Surrogate-model predictions

C2/m TiO(001) on P4/mmm PdHg(101) was studied in ML-predicted r2SCAN+rVV10, where its work of separation equals 2.1 J/m².
Within ML-predicted r2SCAN+rVV10, Pm-3m HoMg(100) on Pm-3n V3Sb(100) is found to have a work of separation of 2.8 J/m².
tetragonal W5Si3(110) on a zinc-blende AlSb(110) substrate was studied in ML-predicted r2SCAN+rVV10 (remark: this method failed a lab check: work of separation), where its work of separation equals 2.3 J/m².
Within ML-predicted r2SCAN+rVV10, cubic ZrB12(100) on an orthorhombic Ni3B(011) substrate is found to have a work of separation of 4.3 J/m².